# Output of a DFT surrogate for possibly hypothetical materials (not calculations)

Compound	Space group	Theory	Result
Co$_4$MgAl$_5$	P4/mmm	ML-r²SCAN	G-modulus 87 GPa
Cs$_4$NiPtAs$_4$	Amm2	ML-r²SCAN	ΔH$_f$ -0.57 eV atom⁻¹
K$_2$GeTe$_3$	P-1	ML-HSE	ε$_{inf}$ 5.23
HfAs$_2$O$_7$ (hafnium pyroarsenate)	P2$_1$2$_1$2$_1$	ML-r²SCAN	hole effective mass m$_p$* 10.5 m_e